# Approximate values from a learned model for materials that may not exist

Calculations on Nb on Ti's site in Ba2Ti4O9F2 (C2/m) with ML-hybrid DFT (HSE06) (remark: further charges may be stable) yield a (+/0) level relative to the valence band maximum of 3.75 eV.

With ML-hybrid DFT (HSE06), we obtain for a Mg substitutional on Cu (Mg_Cu) in Cu2SiSeS2 (Imm2) (remark: further charges may be stable) a (+/0) level relative to the valence band maximum of 1.23 eV.

With ML-hybrid DFT (HSE06), we obtain for a Cl substitutional on O (Cl_O) in HgAg2SiO4 (Pmn2_1) (remark: further charges may be stable) a (+/0) level relative to the valence band maximum of 1.22 eV.

Calculations on a Mg substitutional on Ag (Mg_Ag) in ErAgS2 (R-3m) with ML-hybrid DFT (HSE06) (remark: further charges may be stable; 4f levels left out) yield a (+/0) level relative to the valence band maximum of 2.50 eV.

Calculations on a H interstitial defect (H_i) in InCaF5 (C2/c) with ML-r²SCAN with HSE06 band edges (remark: further charges may be stable) yield a (+/0) level relative to the valence band maximum of 5.51 eV.

Calculations on a Ge substitutional on Al (Ge_Al) in sodalite-type Al6Ca4O13 with ML-r²SCAN with HSE06 band edges (remark: further charges may be stable) yield a (+/0) level relative to the valence band maximum of 4.67 eV.

With ML-hybrid DFT (HSE06), we obtain for a N substitutional on O (N_O) in ordered Ge0.25Si0.75O2 (P3_221) (remark: further charges may be stable) a (+/0) level relative to the valence band maximum of 1.20 eV.

Calculations on Cl on O's site in Ag2Pa4O11 (C2/m) with ML-r²SCAN with HSE06 band edges (remark: further charges may be stable) yield a (+/0) level relative to the valence band maximum of 2.70 eV.

Calculations on N on O's site in CaPtO3 (Pnma) with ML-hybrid DFT (HSE06) (remark: further charges may be stable) yield a (+/0) level relative to the valence band maximum of 0.33 eV.

Calculations on antisite O on the Ta sublattice (O_Ta) in Ge2Ta2O9 (R-3c) with ML-DD-RSH-CAM (remark: further charges may be stable) yield a (+/0) level relative to the valence band maximum of 2.25 eV.

Calculations on Sb vacancy in AlSb (F-43m) with ML-DD-RSH-CAM (remark: further charges may be stable) yield a (+/0) level relative to the valence band maximum of 0.98 eV.

Calculations on a F substitutional on O (F_O) in NiBaO3 (P6_3/mmc) with ML-r²SCAN with HSE06 band edges (remark: further charges may be stable) yield a (+/0) level relative to the valence band maximum of 1.83 eV.

Calculations on antisite Re on the Bi sublattice (Re_Bi) in ReBi3O8 (I2_13) with ML-r²SCAN with HSE06 band edges (remark: further charges may be stable) yield a (+/0) level relative to the valence band maximum of 2.83 eV.

With ML-DD-RSH-CAM, we obtain for N on W's site in Sr3WN4 (C2/c) (remark: further charges may be stable) a (+/0) level relative to the valence band maximum of 2.14 eV.

Calculations on interstitial N (N_i) in PN2H (P2/c) with ML-hybrid DFT (HSE06) (remark: further charges may be stable) yield a (+/0) level relative to the valence band maximum of 1.83 eV.

Calculations on S on Se's site in Ga3AsSe3 (Cm) with ML-hybrid DFT (HSE06) (remark: further charges may be stable) yield a (+/0) level relative to the valence band maximum of 0.01 eV.

With ML-r²SCAN+rVV10 with HSE06 band edges, we obtain for a Co substitutional on Cu (Co_Cu) in ZnCu2SiTe4 (I-42m) (remark: further charges may be stable) a (+/0) level relative to the valence band maximum of 0.38 eV.

With ML-hybrid DFT (HSE06), we obtain for antisite S on the Mg sublattice (S_Mg) in ordered Hg0.75Mg0.25S (I-42m) (remark: further charges may be stable) a (+/0) level relative to the valence band maximum of 0.85 eV.

With ML-DFT (r2SCAN), we obtain for a Zr substitutional on Hf (Zr_Hf) in ferroelectric orthorhombic HfO2 (remark: further charges may be stable) a (+/0) level relative to the valence band maximum of 0.57 eV.

With ML-hybrid DFT (HSE06), we obtain for interstitial S (S_i) in Sc2MgS4 thiospinel (remark: further charges may be stable) a (+/0) level relative to the valence band maximum of 0.46 eV.

With ML-hybrid DFT (HSE06), we obtain for In on Cd's site in Cd2OSe (I-42d) (remark: further charges may be stable) a (+/0) level relative to the valence band maximum of 0.80 eV.

With ML-hybrid DFT (HSE06), we obtain for a Tl substitutional on Pb (Tl_Pb) in PbS (Fm-3m) (remark: further charges may be stable) a (+/0) level relative to the valence band maximum of 0.04 eV.

With ML-r²SCAN with HSE06 band edges, we obtain for F vacancy in TmMoSe4F (C2/m) (remark: further charges may be stable; 4f levels left out) a (+/0) level relative to the valence band maximum of 1.16 eV.

Calculations on antisite Ga on the Mg sublattice (Ga_Mg) in GaMg2AgSe4 (Pbcm) with ML-r²SCAN+rVV10 with HSE06 band edges (remark: further charges may be stable) yield a (+/0) level relative to the valence band maximum of 1.83 eV.

With ML-hybrid DFT (HSE06), we obtain for antisite S on the Ba sublattice (S_Ba) in Fe4Cr6Mg4BaS20 (I4/m) (remark: further charges may be stable) a (+/0) level relative to the valence band maximum of 0.39 eV.

Calculations on F on O's site in Sr2CaO3 (P-3m1) with ML-hybrid DFT (HSE06) (remark: further charges may be stable) yield a (+/0) level relative to the valence band maximum of 4.92 eV.

With ML-r²SCAN with HSE06 band edges, we obtain for a Ga substitutional on Be (Ga_Be) in Be2Na4K2O5 (P4_2/mnm) (remark: further charges may be stable) a (+/0) level relative to the valence band maximum of 2.61 eV.

Calculations on S on N's site in WN2 (Fd-3m) with ML-DD-RSH-CAM (remark: further charges may be stable) yield a (+/0) level relative to the valence band maximum of 1.78 eV.

With ML-r²SCAN with HSE06 band edges, we obtain for a N substitutional on O (N_O) in Y6TeO12 (R-3) (remark: further charges may be stable) a (+/0) level relative to the valence band maximum of 1.25 eV.

Calculations on a Mo substitutional on Cu (Mo_Cu) in CuSrSF (P4/nmm) with ML-r²SCAN with HSE06 band edges (remark: further charges may be stable) yield a (+/0) level relative to the valence band maximum of 1.37 eV.

Calculations on a missing N atom (v_N) in Zn2Ba3Si2Sb4N2 (P2/m) with ML-hybrid DFT (HSE06) (remark: further charges may be stable) yield a (+/0) level relative to the valence band maximum of 0.51 eV.

Calculations on a Mg substitutional on Ag (Mg_Ag) in Ga3Ag3Te4Se2 (C2) with ML-r²SCAN+rVV10 with HSE06 band edges (remark: further charges may be stable) yield a (+/0) level relative to the valence band maximum of 1.26 eV.